ML estimates (not calculations).

BiCdNa<sub>3</sub>O (space group No. 63), Na/Bi site exchange, charge: 0 | ML-r2SCAN | energy required to interchange two atoms on nearby lattice sites: 2.30 eV
Am<sub>2</sub>O<sub>7</sub>Sn<sub>2</sub> (space group No. 227), Sn/Am site exchange, charge: 0 | ML-r²SCAN+U | energy required to interchange two atoms on nearby lattice sites: 2.47 eV
Sc3NiBi3S11 (space group Pnma), Bi and Sc on each other's sites, charge: 0 | ML-r²SCAN+rVV10 | energy required to interchange two atoms on nearby lattice sites: 0.76 eV
Ti2SnO2 (space group I4/mmm), Sn and Ti on each other's sites, charge: 0 | ML-r2SCAN | energy required to interchange two atoms on nearby lattice sites: 4.06 eV